Learned estimates of DFT results for real and hypothetical materials

## BaMg5ZnCu19 (Fm-3c)
ML-r²SCAN results
imaginary part of the interband dielectric function at 0.5 eV: 158

## LaPtIn6 (P4/mmm)
ML-r²SCAN results
imaginary part of the interband dielectric function at 0.5 eV: 63

## CrPd12Au3 (P4/mmm)
ML-r²SCAN results
imaginary part of the interband dielectric function at 0.5 eV: 119

## LaScNb2WSe8 (R-3m)
ML-r2SCAN+rVV10 results
imaginary part of the interband dielectric function at 0.5 eV: 7.8